# Properties predicted by machine learning (not calculations)

With ML-r2SCAN, we obtain for melt-quenched amorphous Al15.8Ti14.6La10.1O42.2N17.2 (remark: a learned potential made the glass) an energy of formation of -2.65 eV/atom.

With ML-r²SCAN+rVV10 with HSE06 band edges, we obtain for a film of tetragonal BaNb7O9(001) on loellingite iron diarsenide (101) (remark: this method failed a lab check) an E_c − E_F at the interface of 0.68 eV.

Calculations on Al2Ga2In4SiSnTe8 (R3m) with ML-r2SCAN yield a lattice contribution to the thermal conductivity at 300 K (directional average, single isotope per element, r2SCAN + BTE) of 3.5 W m⁻¹ K⁻¹.

With ML-r²SCAN+rVV10, we obtain for As2SbY3 (P-3m1) a compression modulus of 77 GPa.

With ML-r²SCAN+rVV10, we obtain for the (210) face of CdMgSe4Zn2 (Pnma) (from the bulk band edges) an ionization potential (IP) of 6.16 eV.

Calculations on the (111) surface of Au2MnIn (Fm-3m) with ML-r2SCAN yield a vacuum work function of 4.43 eV.

Calculations on Sc5Co2BiB3C2 (P-42m) with ML-PBEsol yield an electron-phonon resistivity at 300 K of 34.1 μΩ cm.

With ML-r²SCAN+rVV10, we obtain for the (111) face of barium disilicide (Fd-3m) a surface energy γ of 0.64 J m-2.